# Estimates from a network trained on simulations for possibly hypothetical materials

Formula; Symmetry; Method; Direction-averaged linear expansion coefficient αL(300 K) computed with the r2SCAN functional [ppm/K]
rhombohedral La2RhOs3; R-3m; ML-r²SCAN, quasi-harmonic to first order; 7.9